Estimated by a model fitted to DFT

P21/m HfTe3(001) on Fm-3m NaCl(100) by surrogate r2SCAN+rVV10 (remark: this method failed a lab check: work of separation) => work of separation 0.3 J/m²
I41/amd ScPO4(110) on C2/c CaAl4O7(110) by surrogate r2SCAN+rVV10 => work of separation 1.9 J/m²
Fm-3m PaAs(100) on Fm-3m Au(110) by surrogate r2SCAN+rVV10 => work of separation 2.2 J/m²
I4122 CdAs2(100) on P63mc CdS(10-10) by surrogate r2SCAN+rVV10 => work of separation 0.6 J/m²
cubic LaCd(111)/fcc Co(110) by surrogate r2SCAN+rVV10 => work of separation 3 J/m²
pyrite-type PdAs₂(100)/β-PbF₂(110) by surrogate r2SCAN+rVV10 (remark: this method failed a lab check: work of separation) => work of separation 0.4 J/m²
trigonal SrMg₂Bi₂(0001)/cubic PbSe(111) by surrogate r2SCAN+rVV10 => work of separation 0.6 J/m²
cubic NbC(100)/rhombohedral Ni₃Se₂(10-11) by surrogate r2SCAN+rVV10 => work of separation 1.2 J/m²
R-3m LiPb(11-20) on P42/mnm RuO2(100) by surrogate r2SCAN+rVV10 => work of separation 1.8 J/m²
Pb(001) coating on TiO₂(001) (anatase type) by surrogate r2SCAN+rVV10 (remark: this method failed a lab check: a work of adhesion's change between two substrates) => work of separation 0.5 J/m²
monoclinic ZrTe₃(001)/perovskite YScO₃(001) by surrogate r2SCAN+rVV10 (remark: this method failed a lab check: work of separation) => work of separation 0.6 J/m²
Pm-3m FeRh(100) on Pm-3n V3Ge(100) by surrogate r2SCAN+rVV10 => work of separation 4.4 J/m²
hexagonal NbB₂(10-11)/L10 NbIr(100) by surrogate r2SCAN+rVV10 => work of separation 4.1 J/m²
cubic TiC(100)/cubic Rb₂O(100) by surrogate r2SCAN+rVV10 (remark: this method failed a lab check: work of separation) => work of separation 0.4 J/m²
P63/mcm Y5Si3(10-10) on P4/mmm BaNb4O6(100) by surrogate r2SCAN+rVV10 => work of separation 2.5 J/m²
cubic FeRh(100)/cubic IrP₃(100) by surrogate r2SCAN+rVV10 (remark: this method failed a lab check: work of separation) => work of separation 4.2 J/m²
tetragonal Y₂BiO₂(001)/double perovskite Ca₃WO₆(010) by surrogate r2SCAN+rVV10 (remark: this method failed a lab check: work of separation) => work of separation 1.9 J/m²
trigonal CaZn₂As₂(10-11)/trigonal CaMg₂Sb₂(0001) by surrogate r2SCAN+rVV10 => work of separation 0.8 J/m²
monoclinic As₂Se₃(010)/cubic BaSnO₃(110) by surrogate r2SCAN+rVV10 => work of separation 0.6 J/m²
hexagonal MoSe₂(0001)/rhombohedral MoS₂(0001) by surrogate r2SCAN+rVV10 => work of separation 0.4 J/m²
pyrite-type RuTe₂(110)/tetragonal Th₂N₂Te(103) by surrogate r2SCAN+rVV10 => work of separation 0.8 J/m²
tetragonal NbPd₃(001)/cubic RbMnF₃(100) by surrogate r2SCAN+rVV10 (remark: this method failed a lab check: work of separation) => work of separation 1.6 J/m²
Fe(110) coating on CuAl2-type W₂B(101) by surrogate r2SCAN+rVV10 (remark: this method has passed no lab check, and failed one on pairs that react) => work of separation 5 J/m²
cubic Fe(110)/cubic Ag₂O(110) by surrogate r2SCAN+rVV10 (remark: this method failed a lab check: work of separation) => work of separation 3.1 J/m²